Estimated by a model fitted to DFT

Calculations on lanthanum bromide (101̄0) on a ThCu₂P₂(0001) substrate with ML-predicted r²SCAN+rVV10 yield a W_sep of 0.32 J m-2. With ML-predicted r²SCAN+rVV10, we obtain for zirconium monosilicide (001) on a Bi₂GeTe₄(0001) substrate (remark: this method failed a lab check: work of separation) a W_sep of 0.94 J m-2. With ML-predicted r²SCAN+rVV10, we obtain for a tin(100)/N-terminated ditantalum nitride (0001) (ε-Fe2N type) stack (remark: this method has passed no lab check, and failed one on pairs that react) a W_sep of 0.98 J m-2. Calculations on magnesium(0001) on a neodymium antimonide (100) substrate with ML-predicted r²SCAN+rVV10 yield a W_sep of 0.88 J m-2. With ML-predicted r²SCAN+rVV10, we obtain for ruthenium(101̄1) on a barium metasilicate (001) substrate (remark: this method failed a lab check: work of separation) a W_sep of 0.92 J m-2. With ML-predicted r²SCAN+rVV10, we obtain for lead bromide (101) on a samarium oxysulfide (011̄1) substrate a W_sep of 0.46 J m-2. Calculations on indium monotelluride (111) on a gold(110) substrate with ML-predicted r²SCAN+rVV10 yield a W_sep of 1.71 J m-2. Calculations on sodium(111) on a calcium chloride (010) substrate with ML-predicted r²SCAN+rVV10 (remark: this method failed a lab check: work of separation) yield a W_sep of 0.27 J m-2. Calculations on TaRu(101) on a Hf₃Ge₂(110) substrate with ML-predicted r²SCAN+rVV10 yield a W_sep of 4.24 J m-2. With ML-predicted r²SCAN+rVV10, we obtain for I-42d CuBSe2(110) on P41212 TeO2(100) a W_sep of 0.34 J m-2. With ML-predicted r²SCAN+rVV10, we obtain for Nb₃B₄(001) on a rhodium silicide (110) substrate a W_sep of 4.08 J m-2. Calculations on R-3m Ba3V2O8(0001) on Pm-3m BaSnO3(100) with ML-predicted r²SCAN+rVV10 yield a W_sep of 0.84 J m-2. With ML-predicted r²SCAN+rVV10, we obtain for Ru₇B₃(101̄0) on a tantalum nitride (101̄1) (P6̄m2) substrate a W_sep of 5.01 J m-2. With ML-predicted r²SCAN+rVV10, we obtain for tantalum nitride (101̄0) (P6̄m2) on a ruthenium diarsenide (101) substrate (remark: this method failed a lab check: work of separation) a W_sep of 1.36 J m-2. With ML-predicted r²SCAN+rVV10, we obtain for Te₂SO₇(010) on a beryllium oxide (112̄0) substrate a W_sep of 0.31 J m-2. With ML-predicted r²SCAN+rVV10, we obtain for Co(0001) on TiB(101) (FeB structure) (remark: this method has passed no lab check, and failed one on pairs that react) a W_sep of 3.85 J m-2. With ML-predicted r²SCAN+rVV10, we obtain for cubic hafnium oxide (111) on a 6H silicon carbide (0001)B substrate a W_sep of 2.35 J m-2. Calculations on a copper(111)/iridium oxide (100) (rutile type) stack with ML-predicted r²SCAN+rVV10 (remark: this method has passed no lab check, and failed one on pairs that react) yield a W_sep of 2.59 J m-2. Calculations on beryllium selenide (110) on a silver metagermanate (011) substrate with ML-predicted r²SCAN+rVV10 yield a W_sep of 0.72 J m-2. Calculations on tantalum disilicide (101̄0) on a MgAu(110) substrate with ML-predicted r²SCAN+rVV10 yield a W_sep of 2.2 J m-2. With ML-predicted r²SCAN+rVV10, we obtain for cobalt disilicide (110) on a ThRh₃(100) substrate a W_sep of 4.75 J m-2. With ML-predicted r²SCAN+rVV10, we obtain for a rhenium(0001)/strontium orthotitanate (001) (K2NiF4 type) stack (remark: this method failed a lab check: a work of adhesion's change between two substrates) a W_sep of 1.09 J m-2. Calculations on a cerium(111)/magnesium tungstate (1̄11) (wolframite type) stack with ML-predicted r²SCAN+rVV10 (remark: this method failed a lab check: a work of adhesion's change between two substrates) yield a W_sep of 2.37 J m-2. Calculations on yttrium monosilicide (001) on a palladium monogermanide (101) substrate with ML-predicted r²SCAN+rVV10 yield a W_sep of 2.12 J m-2. Calculations on zirconium silicon selenide (001) on a zinc thiogallate (100) substrate with ML-predicted r²SCAN+rVV10 (remark: this method failed a lab check: work of separation) yield a W_sep of 0.26 J m-2. With ML-predicted r²SCAN+rVV10, we obtain for beryllium(0001) on a hexagonal cobalt(0001) substrate a W_sep of 4.54 J m-2. Calculations on rhodium(111) on a palladium monotelluride (101̄0) substrate with ML-predicted r²SCAN+rVV10 yield a W_sep of 2.4 J m-2. With ML-predicted r²SCAN+rVV10, we obtain for ZrPtGe(001) on a diiridium phosphide (100) substrate a W_sep of 4.63 J m-2. Calculations on gadolinium scandate (110) on a cubic zinc sulfide (110) substrate with ML-predicted r²SCAN+rVV10 yield a W_sep of 0.74 J m-2. With ML-predicted r²SCAN+rVV10, we obtain for Pm-3n Mo3Ge(100) on Pm-3m Ni3Si(100) a W_sep of 5.02 J m-2. With ML-predicted r²SCAN+rVV10, we obtain for a tin(100)/molybdenum monoboride (112) (α-MoB type) stack (remark: this method has passed no lab check, and failed one on pairs that react) a W_sep of 1.94 J m-2. With ML-predicted r²SCAN+rVV10, we obtain for cesium lead chloride (110) on a BaSiN₂(010) substrate a W_sep of 0.36 J m-2.